Estimates, from a fitted model

Each compound, then its ML-estimated lattice constant a [angstroms]
Ge2Mn2W (I4/mmm) | 5.530
BHo2O2 (I4/mmm) | 4.487
Sb3Sr2 (P4/mbm) | 9.80
ErCu5.37Ga6.63 (I4/mmm) | 8.66
IrPZr (F-43m) | 5.947
Yb0.3Ca0.7Ag (P4/nmm) | 6.63
MgNd2Se4 (Fd-3m) | 12.04
Tm0.3Dy0.7Al2 (Fd-3m) | 8.07
AlMnSi (P4/nmm) | 3.558
Ag10Hg2S13Sb4 (I-43m) | 10.84
CoFSbSm (P4/nmm) | 4.162
Ag3C2 (P4132) | 6.299
I3O2Rb6 (Ia-3d) | 7.95
Hg0.5598Zn0.3732Ba2CuO4.16 (P4/mmm) | 4.276
Mn0.99W0.01 (Im-3m) | 5.157
GeH4C6Br3 (I41/a) | 10.34